Machine-learned estimates follow: all values approximate what the named method would give, and none is a calculation or measurement. Some random noise has been added.

If you need the binding energy E<sub>b</sub> (neutral pair from neutral constituents, isolated defects minus complex) for Br<sub>O</sub>–Te<sub>O</sub> in anatase (titanium(IV) oxide), estimated HSE06 gives 1.16 eV.
This section concerns tellurium occupying one Ge site in the interfacial region of NiGa (CsCl type)/Ge (100) (remark: an idealized interface), whose interface segregation energy in estimated r2SCAN is -2.2 eV.
The estimated HSE06 binding energy (> 0 is attractive) for neutral pair from neutral constituents for Ca on Si's site next to interstitial C in ZrSiO4 (I41/amd) is about 5.09 eV.
What does estimated r2SCAN give for the segregation energy (best interface site versus semiconductor bulk, negative values favour pile-up) of the Ni3Ge (Cu3Au type)/Ge (111) heterointerface hosting one tantalum atom in an interstitial position (remark: an idealized interface)? -4.12 eV.
[estimated r2SCAN] The interfacial work of separation for the In (101)/Ta-terminated TaB2 (0001) interface after the addition of 1.3e15 nitrogen atoms per square centimetre (remark: not checked against measurements) is 0.9 J/m^2.
[estimated r2SCAN] The segregation energy per dopant atom for an interface between C49-TiSi2 (C49) and Ge (100) containing an interstitial sulfur atom (remark: an idealized interface) is -2.5 eV.
We consider RuZn3 on Si (100) with a single manganese interstitial at the interface (remark: an idealized interface), for which the estimated r2SCAN dopant segregation energy is about -2.35 eV.
In the estimated HSE06 description of a tungsten interstitial next to a substitutional silver dopant (W(i)–Ag(Si)) in Si-I, the pairing energy (neutral pair from neutral constituents, > 0 is attractive) is about 1.6 eV.
For the pairing energy for neutral defects (isolated defects minus complex) for Cd incorporated on the Ge sublattice neighboring P incorporated on the Ge sublattice in zinc-blende SiGe (F-43m, ordered arrangement of the alloy atoms), the estimated HSE06 value is 1.3 eV.
The estimated HSE06 functional places the binding energy (positive if they attract) (between neutral defects) for the Ga–Si complex (Ga_Ti–Si_O) in rutile (titanium dioxide) at about 1.05 eV.
The predicted E_b (positive means attraction) for neutral defects for a vacancy of O next to Cr on N's site in Si2N2O (Cmc21), using estimated HSE06, is about 3.0 eV.
If you need the overall cluster binding energy (all species neutral, positive when more stable than the fully separated parts) for the vacancy-centred GaIn3V cluster in diamond cubic Si (Fd-3m), estimated HSE06 gives 6.4 eV.
When germanium at a site normally held by Si at the buried interface of TaNi2-covered Si (111) (remark: an idealized interface) is treated with estimated r2SCAN, the interfacial segregation energy (energy at the preferred interface site, taking the semiconductor interior as zero) is -0.1 eV.
